However they are worded, all statements below give machine-learned estimates of the named method's results, not calculations or measurements. Some random noise has been added.

Surrogate DFT (r2SCAN) puts the relaxed separation work for the Au(111)/Ni2Si(210) stack with S impurities at 4.0e14 cm⁻² between the layers (remark: not checked against measurements) at 0.70 J/m^2.
The surrogate DFT (r2SCAN) prediction for the interfacial work of separation (both surfaces relaxed, impurity retained by the one that binds it more strongly) of the Mo(110)/SrO-terminated SrTiO3(001) junction incorporating 0.56 ML of N (remark: not checked against measurements) is 0.94 J/m^2.
Applied to Bi(0001) deposited over 0.57 ML of B on MoSi2(110) (remark: this method has passed no lab check, and failed one on pairs that react), surrogate r2SCAN+rVV10 gives the work of separation (relaxed, with the impurity staying on whichever surface gives the lower energy) as 1.2 J/m^2.
Density functional theory with surrogate r2SCAN+rVV10 puts the relaxed separation work (lower of the values for leaving the impurity on the film or on the substrate) for Rh(001) on corundum-type Al2O3(0001) with N impurities at 8.2e14 cm⁻² between them (remark: this method failed a lab check: a work of adhesion's change between two substrates) at 1.6 J/m^2.
For the relaxed work of adhesion of the Ni(001)/Y2SiO5(001) boundary decorated with S at a coverage of 1/4 ML (remark: not checked against measurements), surrogate DFT (r2SCAN) yields 0.7 J/m^2.
For the Sb(0001)/La2SiO5(100) boundary decorated with C at an areal density of 10.5 nm^-2 (remark: not checked against measurements), the relaxed separation energy per unit area expected from surrogate DFT (r2SCAN) is 0.10 J/m^2.
In the case of Al3Sc(111) on ZrC(001) with 6.0 atoms of Cl per square nanometre where the two meet (remark: this method has passed no lab check, and failed one on pairs that react), the relaxed work of separation (cost per unit area of detaching the film, with the impurity on the more favourable face) from surrogate r2SCAN+rVV10 is 0.6 J/m^2.
The value we adopt for the surrogate r2SCAN+rVV10 work of adhesion (energy per area to part the interface into relaxed surfaces, leaving the impurity where the energy is lower) of TiN(001) in contact with WC-terminated W2C(110) across an interface containing 11.3 atoms/nm² of Cl (remark: this method has passed no lab check, and failed one on pairs that react) is about 1.9 J/m^2.
System: the Ir(111)/ReB2(10-10) interface after the addition of Cl at a dose of 5.8e14 cm^-2 (remark: this method has passed no lab check, and failed one on pairs that react); functional: surrogate r2SCAN+rVV10; relaxed work of separation (impurity left on the energetically preferred surface): about 0.4 J/m^2.
In this work, the impurity-modified work of separation for the Cu(001)-on-MoB(112) interface carrying an amount of Cl equivalent to 0.54 ML (remark: this method has passed no lab check, and failed one on pairs that react) at the surrogate r2SCAN+rVV10 level is 1.15 J/m^2.
For a layer of TiN(001) on a substrate of TaN-terminated Ta2N(11-21) with 0.42 ML of Cr sandwiched between them (remark: this method has passed no lab check, and failed one on pairs that react), the surrogate r2SCAN+rVV10 work of separation (relaxed separated slabs minus the joined interface, per unit area, with the impurity on its preferred side) is 3.78 J/m^2.
Our surrogate DFT (r2SCAN) estimate of the relaxed separation work for an overlayer of CoAl(110) on MgO(001) with 9.5e14 atoms/cm² of N at the buried interface (remark: not checked against measurements) is about 0.98 J/m^2.
The value we adopt for the surrogate DFT (r2SCAN) relaxed work of separation (cost per unit area of detaching the film, with the impurity on the more favourable face) of RuAl(110) in contact with IrO2(110) across an interface containing 6.7e14 Cl atoms per square centimetre (remark: not checked against measurements) is 0.6 J/m^2.
